Estimated by a model fitted to DFT

{"compound": "Pnma NiGe(001) on Pnma BaCO3(101)", "method": "estimated r2SCAN+rVV10", "remark": "this method failed a lab check: work of separation", "separation work [J m-2]": 0.5}
{"compound": "Be(0001) on C(110) (diamond structure)", "method": "estimated r2SCAN+rVV10", "remark": "this method failed its lab check", "ideal work of separation (W_sep) [J m-2]": 3.9}
{"compound": "P6/mmm FeSn(0001) on Fm-3m Ir2P(111)", "method": "estimated r2SCAN+rVV10", "separation work [J m-2]": 3.6}
{"compound": "Fm-3m Ca(100) on Cmcm ZrSi(010)", "method": "estimated r2SCAN+rVV10", "separation work [J m-2]": 1.9}
{"compound": "NbAu2(10-10) on cubic ZrO2(111)", "method": "estimated r2SCAN+rVV10", "remark": "this method failed a lab check: work of separation", "separation work [J m-2]": 2.2}
{"compound": "Cr3C(011) on Bi2GeO5(110)", "method": "estimated r2SCAN+rVV10", "remark": "this method failed a lab check: work of separation", "separation work [J m-2]": 2.5}
{"compound": "GeO2(100) (rutile type) with an Y(0001) overlayer", "method": "estimated r2SCAN+rVV10", "remark": "this method failed a lab check: a work of adhesion's change between two substrates", "ideal work of separation (W_sep) [J m-2]": 4.5}
{"compound": "Pm-3m ScAl3(100) on P63/mmc Hf2S(0001)", "method": "estimated r2SCAN+rVV10", "separation work [J m-2]": 3.8}